Surrogate-model predictions

compound & symmetry & case & method & remark & result \\
\hline
3C-SiC & - & Ti on Si's site next to interstitial N & surrogate HSE06 & - & stabilization energy of the pair in Ti_Si(0) + N_i(-1) → Ti_Si–N_i(-1) 1.16 eV \\
HfZrO4 & Pc & Be on Zr's site next to Y on Zr's site, an ordered alloy & ML-predicted HSE06 & - & binding energy (Fermi level at the conduction band's bottom) -0.05 eV \\
bulk hexagonal BN & - & nearest-neighbor pair of interstitial Na and As at a B site & ML-predicted HSE06 & shallow levels aren't counted & ε(+2/+1) referenced to the valence band edge 1.4 eV \\
alpha-BeO & - & Zn_Be substitutional defect and interstitial Fe side by side & ML-predicted HSE06 & shallow levels aren't counted & energy of the +1/0 transition above the valence band top 5.41 eV \\
zinc-blende CdTe & - & interstitial C atom in charge state 0 & ML-predicted r2SCAN & - & migration barrier 0.73 eV \\
A-type La2O3 & - & complex of a Be_La substitution and Na replacing a La atom & estimated HSE06 & shallow levels aren't counted & transition level above valence band (-4/-5) 5.29 eV \\
HfSiO4 & I41/amd & As migration by the interstitial mechanism, zircon-type, charge 0 & ML-estimated r2SCAN & - & hopping barrier for long-range diffusion 0.55 eV \\
2H-MoS2 & P63/mmc & nearest-neighbour configuration of Ca substituting for Mo and C on the S sublattice & ML-HSE06 & - & complex binding energy for total charge -1 1 eV \\
SiGe & - & Cd_int [0], ordered zinc-blende & ML-predicted r2SCAN & - & long-range migration barrier 0.88 eV \\
alpha-Al2O3 & R-3c & one Br atom in place of a host O atom directly beside one Nb atom in place of a host Al atom & ML-estimated HSE06 & - & pair binding energy (Br_O(+1) + Nb_Al(+2) → Br_O–Nb_Al(+3)) -0.66 eV \\
HfO2 & Pca21 & N hopping via vacancies, polar orthorhombic, on O's site, paired with a vacancy of O, charge +1 & ML-predicted HSE06 & - & migration barrier 1.27 eV \\
wurtzite GaN & - & nearest-neighbour configuration of Ta at a site normally held by Ga and the N-on-Ga substitution & ML-predicted HSE06 & - & binding energy of the -1 complex 1.86 eV \\